Properties predicted by machine learning:

crystal, symmetry, theory, spin-splitting parameter α of the conduction band [eV Å]
Ru₁₁TcO₄₈, P1, ML-r²SCAN+SOC, 0.0518
K₂CO₃, C2/c, ML-r²SCAN+SOC, 0.0000
Cs₂NaLuP₂, Ibam, ML-r²SCAN+SOC, 0.0000
AgBi2InS5, Cmc21, ML-r²SCAN+SOC, 0.7050